ML-PBEsol+U gives tetragonal ZrNbO4 (I41md) a static dielectric constant of 45.6. ML-HSEsol gives triclinic Cr2Ti3GeO11 (P-1) a static dielectric constant of 24.6. ML-DFT-r2SCAN predicts that Sc3Cu3Sb4 (I-43d) has a static dielectric constant of 44.1. ML-r2SCANh predicts that orthorhombic PbAl2O5 (Cmcm) has a static dielectric constant of 14.7. ML-DFT-r2SCAN predicts that MgMnHfSe4 (Imma) has a static dielectric constant of 22.5. ML-r2SCAN and r2SCAN+rVV10 predicts that tetragonal LiYAl4SiH18 (P-42m) has a static dielectric constant of 8.4. ML-r2SCAN+U and HSE06 gives orthorhombic MnCoTe2Pt2O10 (Pbcn) a static dielectric constant of 12.2. ML-DFT-r2SCAN predicts that monoclinic Na2Zn(OH)4 (P21/c) has a static dielectric constant of 6.30.